crystal & symmetry & case & functional & remark & result \\
\hline
monolayer ZrSe2 on PtTe & - & - & ML-r²SCAN+rVV10 with HSE06 band edges & this method failed a lab check & n-type SBH 0.2 eV \\
indium iron boride (In6Fe6B5) & P4/mbm & (201) facet & ML-RPBE & - & H adsorption energy (RPBE) -0.3 eV \\
Ta2AgS5 & Cmcm & neutral S vacancy, S-rich & ML-r²SCAN+rVV10 & - & formation enthalpy 1.8 eV \\
calcium scandium oxide (CaSc2O4) & Fd-3m & (Ca_Sc + Sc_Ca) defect complex, charge: 0 & ML-DFT (r2SCAN) & - & formation energy of a close antisite pair 1.0 eV \\
CaMgMo2O8 & P-3m1 & - & ML-hybrid DFT (HSE06) & - & high-frequency dielectric constant ε∞ 2.9 \\
H4C6O & Cccm & - & ML-G0W0 with spin-orbit coupling & - & predicted Eg 4.7 eV \\
NbGa3 on a BAs(001) substrate & - & - & ML-r²SCAN with HSE06 band edges & this method failed a lab check & n-type SBH 1.2 eV \\
barium palladium tin phosphide (BaPd4SnP2) & P4/mmm & - & ML-DFT (r2SCAN) & - & intraband plasma frequency 4.5 eV \\
Cs2Cu2S3 & C2/c & - & ML-hybrid DFT (HSE06) & - & high-frequency dielectric constant ε∞ 4.5 \\
Rb3YSb2Se2O14 & I-4 & - & ML-r²SCANh & - & static dielectric constant κ 9 \\
indium hafnium fluoride (InHf3F15) & R-3c & - & ML-DFT (r2SCAN) & - & me* 2.6 m₀ \\
barium aluminum gold germanide (Ba2Al3AuGe4) & P-4m2 & - & ML-DFT (r2SCAN) & - & intraband plasma frequency 4.7 eV \\